Surrogate-model predictions

Formula; Space group; Case; Theory; Remark; Result
monoclinic ZrO2; -; nearest-neighbour pair of the Se-on-O substitution and a vacancy on the Zr sublattice; ML-predicted HSE06; shallow levels aren't counted; transition level for 0/-2 relative to the VBM 2.3 eV
bixbyite In2O3; -; S at a site normally held by O immediately neighbouring C at a site normally held by In; ML-HSE06; -; reaction energy gain for C_In(+1) + S_O(+4) → C_In–S_O(+5) 1.66 eV
polar orthorhombic HfO2; Pca21; Re on the Hf sublattice directly beside C on the Hf sublattice; estimated HSE06; shallow levels aren't counted; E(+4/+3) − E_VBM 0.33 eV
cubic GaAs; -; substitutional Lu on the Ga site next to interstitial H; ML-estimated HSE06; -; binding energy (positive if they attract) (Lu_Ga(0) + H_i(-1) → Lu_Ga–H_i(-1)) 0.34 eV
InGaZnO4; P2/m; single Hf atom replacing In in the first coordination shell of Y occupying one Ga site, an ordered alloy; ML-estimated HSE06; -; binding energy at E_F = the conduction band's bottom 0.15 eV
diamond; -; Zn occupying one C site directly beside one B atom in place of a host C atom; ML-HSE06; -; energy lowering upon pairing, B_C(-1) + Zn_C(+1) + h⁺ → B_C–Zn_C(+1) 2.53 eV
Si-I; -; Na on Si's site next to interstitial Cr; ML-predicted HSE06; -; binding energy with pair and constituents neutral 2 eV
alpha-quartz SiO2; -; Sb substituting for Si in the first coordination shell of one S atom in place of a host O atom; ML-HSE06; shallow levels aren't counted; ε(+1/0) referenced to the valence band edge 4.59 eV